Surrogate-model predictions

Q: What does ML-predicted HSE06 give for Fe on Ga's site next to P on O's site in monoclinic Ga2O3?
A: The energy lowering upon pairing, Fe_Ga(0) + P_O(+4) → Fe_Ga–P_O(+4) is 0.74 eV.

Task: estimate the surrogate HSE06 result for the Hf_Ga-Si_Ga complex in In0.5Ga0.5As, with In and Ga in alternate (001) planes (the real alloy is mostly random).
Answer: stabilization energy of the pair in Hf_Ga(+1) + Si_Ga(+1) → Hf_Ga–Si_Ga(+2) -0.26 eV

Q: What does ML-predicted HSE06 give for the Sc_La-Se_O complex in hexagonal La2O3?
A: The energy gain upon Sc_La(-1) + Se_O(0) → Sc_La–Se_O(-1) is 0.67 eV.

Q: What does ML-HSE06 give for the nearest-neighbour pair of Nb substituting for Al and one Ti atom in place of a host Al atom in alpha-Al2O3 (R-3c)?
A: The binding energy (positive if they attract) (Fermi level at the conduction band's bottom) is 0.23 eV.

Task: estimate the estimated HSE06 result for a nearest-neighbor pair of O replacing a Si atom and Na substituting for Si in 4H-SiC.
Answer: charge-neutral pair binding energy 3.02 eV

Task: estimate the surrogate HSE06 result for a complex of F at an O site and substitutional Te on the O sublattice in rutile SnO2.
Answer: pair binding energy at total charge +1 0.41 eV

Q: What does estimated HSE06 give for a complex of Ni substituting for Mg and substitutional Ti on the Mg site at nearest-neighbour separation in rock-salt MgO?
A: The charge-conserving binding energy for Ni_Mg(0) + Ti_Mg(+1) → Ni_Mg–Ti_Mg(+1) is 0.14 eV.

Q: What does estimated HSE06 give for B occupying one Hf site in the first coordination shell of one Hf atom in an interstitial position in monoclinic HfO2?
A: The binding energy of the pair in charge state 0 is 3.01 eV.

Task: estimate the surrogate HSE06 result for a missing S atom beside B replacing a Mo atom in bulk 2H-MoS2.
Answer: binding energy, neutral complex from neutral partners 1.46 eV

Task: estimate the ML-HSE06 result for Ge on Si's site next to a vacancy of Si in c-Si.
Answer: Fermi-level-dependent binding energy at mid-gap 0.43 eV

Q: What does estimated HSE06 give for Nb on Si's site next to interstitial H in alpha-quartz SiO2 (P3221)?
A: The defect-pair binding energy for Nb_Si(0) + H_i(0) → Nb_Si–H_i(0) is 2.48 eV.

Task: estimate the surrogate HSE06 result for the Cl_P-Hf_Ga complex in zinc-blende GaP (F-43m).
Answer: energy released by the reaction Cl_P(+2) + Hf_Ga(+1) → Cl_P–Hf_Ga(+3) -0.7 eV

Q: What does ML-predicted HSE06 give for a nearest-neighbor pair of an extra, interstitial K atom and Ga at a P site in zinc-blende InP?
A: The energy gain upon Ga_P(-2) + K_i(+1) → Ga_P–K_i(-1) is 0.78 eV.

Task: estimate the surrogate HSE06 result for the C interstitial and Be at an interstitial site side by side in germanium.
Answer: binding energy associated with Be_i(+1) + C_i(0) → Be_i–C_i(+1) 1.9 eV

Q: What does surrogate HSE06 give for interstitial H beside Cl on the O site in α-quartz GeO2 (P3121)?
A: The fixed-charge binding energy (q = +2) is -0.51 eV.

Task: estimate the ML-HSE06 result for a P_Si substitution paired with Se replacing a N atom in β-Si3N4 (P63/m).
Answer: complex binding energy for total charge 0 2.08 eV

Task: estimate the estimated HSE06 result for the Al_Ga-Se_As pair in zinc-blende GaAs.
Answer: pair binding energy at total charge +1 0.03 eV

Task: estimate the surrogate HSE06 result for C at an O site next to an extra, interstitial Na atom in bixbyite In2O3.
Answer: association energy for C_O(+2) + Na_i(+1) → C_O–Na_i(+3) -0.56 eV

Q: What does ML-predicted HSE06 give for the Ca_Al-Fe_i complex in rhombohedral LaAlO3 (R-3c)?
A: The binding energy (positive if they attract) (Ca_Al(-1) + Fe_i(0) → Ca_Al–Fe_i(-1)) is 0.3 eV.

Q: What does surrogate HSE06 give for the 1NN complex of the Sb-on-Zn substitution with the Zn vacancy in crystalline InGaZnO4, with Ga and Zn ordered in rows?
A: The binding energy evaluated at the valence band's top is -0.51 eV.

Q: What does surrogate HSE06 give for a single Ta atom replacing Hf and the Ge_Hf substitutional defect side by side in HfZrO4 (Pc) (an ordered alloy)?
A: The pair binding energy at total charge -3 is -0.07 eV.

Q: What does ML-estimated HSE06 give for the 1NN complex of the Zr-on-Sc substitution with a single P atom replacing O in bixbyite Sc2O3?
A: The energy lowering upon pairing, P_O(+5) + Zr_Sc(+1) → P_O–Zr_Sc(+6) is -1.1 eV.

Task: estimate the ML-HSE06 result for La on the B site next to a N interstitial in h-BN (P63/mmc).
Answer: pair binding energy at total charge +1 2.88 eV

Task: estimate the ML-HSE result for interstitial vanadium adjacent to a sodium atom occupying a gallium lattice site in wurtzite gallium mononitride.
Answer: binding energy (positive if they attract) (Fermi level at the conduction band's bottom) 1.55 eV

Q: What does surrogate HSE06 give for the In_Ti substitutional defect paired with Y at a site normally held by Ti at nearest-neighbour distance in anatase (TiO2)?
A: The association energy for In_Ti(-1) + Y_Ti(-1) → In_Ti–Y_Ti(-2) is -0.14 eV.

Q: What does surrogate HSE06 give for an extra Mn atom between lattice sites directly beside interstitial Fe in bixbyite Y2O3?
A: The binding energy (positive if they attract) (Fermi level at the conduction band's bottom) is 0.29 eV.

Task: estimate the ML-estimated HSE06 result for the Fe_Ti-Se_O complex in tetragonal SrTiO3 (I4/mcm).
Answer: energy released by the reaction Fe_Ti(-1) + Se_O(+4) → Fe_Ti–Se_O(+3) 0.68 eV

Task: estimate the ML-estimated HSE06 result for Ag at a site normally held by C adjacent to Ga substituting for C in C (Fd-3m).
Answer: binding energy associated with Ag_C(+1) + Ga_C(+1) → Ag_C–Ga_C(+2) 4.62 eV

Q: What does ML-estimated HSE06 give for Fe on Al's site next to Ti on Al's site in wurtzite AlN?
A: The equilibrium binding energy at the conduction band's bottom is -0.17 eV.

Q: What does ML-estimated HSE06 give for Zn on Al's site next to a vacancy of Al in zinc-blende AlAs?
A: The complex binding energy, Zn_Al(-1) + v_Al(0) → Zn_Al–v_Al(-1) is 0.15 eV.

Q: What does ML-predicted HSE06 give for a single Sc atom replacing Be paired with P substituting for O at nearest-neighbour distance in wurtzite BeO (P63mc)?
A: The binding energy (attraction positive) for P_O(0) + Sc_Be(+1) → P_O–Sc_Be(+1) is 0.66 eV.

Task: estimate the ML-predicted HSE06 result for the In_Zr-Lu_Zr pair in monoclinic ZrO2.
Answer: defect-pair binding energy for In_Zr(0) + Lu_Zr(0) → In_Zr–Lu_Zr(0) 1.11 eV